# Machine-learning estimates for real and hypothetical materials (not first-principles results)

## PrH2(111)/MgB4(100) interface
ML-r²SCAN+rVV10 with HSE06 band edges results
remark: this method failed a lab check; 4f levels left out
E_c − E_F at the interface: 0.88 eV

## Ga0.5Al0.5As/Hg0.1875Cd0.3125Mg0.5S0.3125Se0.6875 heterostructure grown on GaP0.9375Sb0.0625(001)
ML-HSE06 + spin-orbit coupling results
remark: this method failed a lab check
conduction-band offset (Hg0.1875Cd0.3125Mg0.5S0.3125Se0.6875 minus Al0.5Ga0.5As): -0.69 eV

## bilayer PrHI
ML-r²SCAN+rVV10 results
remark: this method failed a lab check
interfacial work of separation: 0.236 J/m2

## SrRaO2 [#63], Cl_O defect
ML-HSE06 hybrid DFT results
remark: further charges may be stable
(+/0) donor level above the valence band: 3.75 eV

## amorphous arsenic-antimony-selenium (11 at.% As, 19 at.% Sb and 70 at.% Se)
ML-HSE06 hybrid DFT results
remark: a learned potential made the glass
estimated bandgap energy with band tails omitted: 1.64 eV

## ordered Hf0.5Zr0.5CoSb [#115], Ga_Hf defect
an ML model of the study of a defect (r²SCAN, against HSE06's band edges) results
remark: further charges may be stable
defect formation enthalpy at mid-gap E_F under the growth conditions most favourable to the defect: 1.06 eV

## BaNiO3 [#62]
ML-r²SCAN+U results
electron effective mass: 3.4 m0

## Ba2NbVO6 [I4/mmm]
ML-r²SCAN+U results
electron effective mass: 0.70 m0

## bcc Cr, dilute Fe solute
ML-r2SCAN meta-GGA results
ΔH_sol (elemental solute reference): 0.59 eV

## CaSi2O5 [#2], (001) slab, from the bulk band edges
ML-r2SCAN meta-GGA results
ionization potential: 7.11 eV

## ScSbTe3 [#11], Al_Sc defect
ML-HSE06 hybrid DFT results
remark: further charges may be stable
(0/-) acceptor level above the valence band: 0.97 eV

## amorphous magnesium-titanium-boron alloy (48 at.% Mg, 29 at.% Ti and 23 at.% B)
ML-r2SCAN meta-GGA results
remark: a learned potential made the glass; the modulus is about 15% above a fully relaxed glass's
Young modulus: 72 GPa

## Cs2LaBiO4 [#2]
ML-r2SCAN meta-GGA results
estimated electronic band gap: 3.18 eV

## WO3 [P21/c], (010) surface
ML-r²SCAN+U results
surface energy γ: 0.68 J/m2

## C18H20CuN4Se6 [#2]
ML-r²SCAN+rVV10 results
remark: without LO-TO splitting
highest-frequency Γ mode without LO–TO splitting: 3405 1/cm

## P-6m2 WC(10-11) on P63/mmc BN(0001)
ML-r²SCAN+rVV10 with HSE06 band edges results
remark: this method failed a lab check
E_c − E_F at the interface: 2.03 eV